Estimates for ideal, clean interfaces

formula  functional  remark  work of separation [J m⁻²]
orthorhombic HfSi₂ (010)/CsCl-type TmTl (100)  ML-predicted r2SCAN+rVV10  -  3.65
orthorhombic Ir₂Si (001)/tetragonal ZrSiS (001)  ML-predicted r2SCAN+rVV10  -  1.26
tetragonal Pd₄S (100)/monoclinic HfS₃ (001)  ML-predicted r2SCAN+rVV10  this method failed a lab check: work of separation  1.08
hexagonal NbSe₂ (0001)/cubic FeSi (110)  ML-predicted r2SCAN+rVV10  this method failed a lab check: work of separation  1.13
P42/mnm V8N(110) on P63/mmc MoTe2(0001)  ML-predicted r2SCAN+rVV10  this method failed a lab check: work of separation  1.68
β-Mo₂N (101)/cubic TiPtSn (100)  ML-predicted r2SCAN+rVV10  this method failed a lab check: work of separation  3.83
Pnma Ni2Si(001) on I-42d MgGeAs2(001)  ML-predicted r2SCAN+rVV10  this method failed a lab check: work of separation  2.14
I4/mmm In(101) on Fd-3m LuRh2(110)  ML-predicted r2SCAN+rVV10  -  3.05
TiSi₂ (001) (Fddd)/cubic TiIr₃ (111)  ML-predicted r2SCAN+rVV10  -  5.3
Pm-3m SrHg(111) on Pm-3m HfIr3(111)  ML-predicted r2SCAN+rVV10  -  2.67
trigonal Ti₃O (0001)/cubic LiCl (100)  ML-predicted r2SCAN+rVV10  this method failed a lab check: work of separation  0.69
I4/mmm TiGa3(001) on I4/mmm CsAuCl3(001)  ML-predicted r2SCAN+rVV10  this method failed a lab check: work of separation  0.41
P-3m1 MgCl2(0001) on Pmn21 Cu2MgSiSe4(110)  ML-predicted r2SCAN+rVV10  -  0.18
cubic Ba₃SnO (100)/body-centered tetragonal In (110)  ML-predicted r2SCAN+rVV10  -  1.27
Li₂CO₃ (001) (zabuyelite type) with a Pb (001) overlayer  ML-predicted r2SCAN+rVV10  this method failed a lab check: a work of adhesion's change between two substrates  0.34
hexagonal Zn (101̄0)/cubic HfO₂ (110)  ML-predicted r2SCAN+rVV10  this method failed a lab check: work of separation  0.9